Estimates, from a fitted model

ML-estimated highest optical phonon frequency [cm⁻¹]
C5CoCsN7S 2414
Ge2O7Rh2 810
Cl6K2Pb 293
F18MgSb2TiZn 754
cubic Ag9AlSe6 (#198) 331
cubic GaSb0.89Bi0.11 (#216) 232
H2Na 1291
O2PRb 1025